Approximate values from a learned model:

AlAs0.5625Sb0.4375–Zn0.1875Mg0.8125Se heterointerface, pseudomorphic on InP(110) / ML-HSE06 + SOC (remark: this method failed a lab check) / conduction band lineup (second layer measured from the first layer): -0.22 eV
As(0001) contact to ML SnS / ML-r²SCAN+rVV10 with HSE06 band edges (remark: this method failed a lab check) / Schottky barrier Φ_n: 1.24 eV
Rh3GeBi2 [Cmc21] / ML-r2SCAN meta-GGA / ħω_p: 2.73 eV
fcc Pd(100) contact to hexagonal ZnO(10-10) / ML-r²SCAN+rVV10 with HSE06 band edges (remark: this method failed a lab check) / Schottky barrier Φ_n: 0.57 eV
Tm [P63/mmc], dilute Mn solute / ML-r2SCAN meta-GGA / enthalpy of solution from the pure element: 0.57 eV
ordered Na0.5Li1.5BeF4 [Pmma] / ML-r2SCAN meta-GGA (remark: without LO-TO splitting) / highest optical phonon frequency at Γ: 934 1/cm
Mg4Pt2Au3 [C2/m] / ML-r2SCAN meta-GGA / estimated band-gap energy: 0.00 eV
Li4Ga2Au [R-3m], (01-12) surface / ML-r2SCAN meta-GGA / electron work function: 2.94 eV